# Values estimated by a neural network for real and hypothetical materials (not first-principles results)

With ML-r2SCAN+rVV10, we obtain for the (001) surface of C13H16O in Cc an ionization energy of 4.74 eV. With ML-r2SCAN+U, we obtain for Fr2NaFeF6 in Fm-3m (at 300 K) a κ_lat without phonon-isotope scattering of 1.56 W/mK. Calculations on the (010) surface of Ag2ZnSiTe3S in Cm with ML-r2SCAN yield a surface energy per unit area of 0.35 J m⁻². Calculations on BaCd2Cu5Ge2Se11Y in P-1, triclinic with ML-r2SCAN yield a formation energy per atom of -0.75 eV/atom. With ML-r2SCAN+rVV10, we obtain for BBiTi2 in P6_3/mmc, hexagonal an estimated bandgap of 0.00 eV. Calculations on amorphous 90.1SiO2–8.8Sc2O3–1.1Al2O3 (mol%) with ML-r2SCAN (remark: a learned potential made the glass) yield an estimated energy gap including band tails of 4.55 eV. With ML-HSE06, we obtain for N on Se's site in SbAs3Se6 in P21/m (remark: further charges may be stable) an acceptor level (-1/0) above Ev of 0.00 eV. With ML-r2SCAN+rVV10 with HSE06 band edges, we obtain for a film of In(110) (I4/mmm) on Ga2O3(100) (C2/m) (remark: this method failed a lab check) a barrier height ΦBn of 0.24 eV. Calculations on amorphous 64.3SiO2–17La2O3–10.5TiO2–8.2SrO (mol%) with ML-r2SCAN (remark: a learned potential made the glass) yield a ΔE_form of -3.23 eV/atom. Calculations on interstitial silver (Ag(i)) diffusion in AgO2Sc in R-3m, rhombohedral (ion charge: 1, path: the easiest) with ML-r2SCAN on a learned potential's paths yield a migration energy barrier of 0.12 eV. Calculations on TiGa3(112) (I4/mmm) with a SiO2(01-11) (P3_221) overlayer with ML-r2SCAN+rVV10 (remark: this method failed a lab check) yield an ideal work of separation (W_sep) of 1.66 J m⁻². With ML-r2SCAN+rVV10 with HSE06 band edges, we obtain for the Pt3Sn(111)/1L ZrS2 junction (remark: this method failed a lab check) a barrier height ΦBn of 0.47 eV. Calculations on the (0 1 1) Au2S3Si surface in C222, orthorhombic (from the bulk band edges) with ML-HSE06 yield an ionization energy of 6.45 eV. With an ML model of a dielectric-dependent hybrid + spin-orbit coupling, we obtain for a β-Al1.25Ga0.75O3/β-Al1.25In0.5Ga0.25O3 heterostructure, coherently strained to (−201)-oriented β-Al0.75Ga1.25O3 (remark: this method failed a lab check) a ΔEv (β-Al1.25Ga0.75O3 relative to β-Al1.25In0.5Ga0.25O3) of -0.48 eV. Calculations on HgSSeZn in I2_12_12_1, orthorhombic with ML-r2SCAN yield a compression modulus of 62 GPa. Calculations on the (0 1 0) CoMnO6Si2 surface in C2/c, monoclinic (from the bulk band edges) with ML-HSE06 yield an ionization energy of 6.79 eV.